Surrogate-model predictions

| Crystal | Method | Remark | Work of separation [J/m²] |
|---|---|---|---|
| titanium disilicide (010) [Fddd]/fcc platinum(100) stack | ML-predicted r2SCAN+rVV10 | - | 4.8 |
| hexagonal sodium phosphide (0001)/hexagonal molybdenum disulfide (0001) stack | ML-predicted r2SCAN+rVV10 | - | 0.5 |
| R-3m RbDyO2(10-14) on I4/mmm Bi2O2Se(101) | ML-predicted r2SCAN+rVV10 | - | 0.8 |
| tetragonal copper tungsten sulfide (001)/tetragonal zirconia(001) stack | ML-predicted r2SCAN+rVV10 | - | 0.3 |
| Fm-3m LaH2(111) on Fm-3m Al(100) | ML-predicted r2SCAN+rVV10 | - | 1.6 |
| P42/mnm MoO2(101) on I4/m Hf5Te4(110) | ML-predicted r2SCAN+rVV10 | - | 1.7 |
| hexagonal tungsten carbide (11-20)/rock-salt magnesium oxide (100) stack | ML-predicted r2SCAN+rVV10 | this method failed a lab check: work of separation | 1.5 |
| FeSi-type cobalt monosilicide (110)–strontium(111) interface | ML-predicted r2SCAN+rVV10 | this method has passed no lab check, and failed one on pairs that react | 2.1 |
| cubic iridium(100)/face-centered cubic silver(110) stack | ML-predicted r2SCAN+rVV10 | - | 3 |
| bcc chromium(110)/hexagonal molybdenum monocarbide (11-20) stack | ML-predicted r2SCAN+rVV10 | - | 4.5 |
| hexagonal aluminum nitride (0001)B/trigonal tin disulfide (0001) stack | ML-predicted r2SCAN+rVV10 | - | 1.6 |
| cubic iridium(100)/orthorhombic TaNi3(100) stack | ML-predicted r2SCAN+rVV10 | - | 5.7 |